Machine-learning estimates, not calculations

Calculations on Ta6S(001)/Ni2Si(001) with ML-predicted r²SCAN+rVV10 yield a work of separation of 5.09 J/m². With ML-predicted r²SCAN+rVV10, we obtain for TiSe2(0001)/Co2AlSi2(0001) a work of separation of 0.45 J/m². Calculations on Pm-3m CuAu3(111) on Fm-3m HoAs(100) with ML-predicted r²SCAN+rVV10 yield a work of separation of 1.63 J/m². Calculations on Ti2AlC(0001)/LaMg3(110) with ML-predicted r²SCAN+rVV10 yield a work of separation of 2.73 J/m². With ML-predicted r²SCAN+rVV10, we obtain for Fm-3m NbC(100) on P4/mmm NbRu(101) a work of separation of 3.69 J/m². Calculations on the NaTaO3(120)/Pt3Sn(111) interface with ML-predicted r²SCAN+rVV10 (remark: this method failed a lab check: a work of adhesion's change between two substrates) yield a work of separation of 0.91 J/m². With ML-predicted r²SCAN+rVV10, we obtain for TbTe(100)/Ta2C(0001) a work of separation of 2.13 J/m². Calculations on PtSi(100)/Zr5Te6(10-10) with ML-predicted r²SCAN+rVV10 yield a work of separation of 1.76 J/m².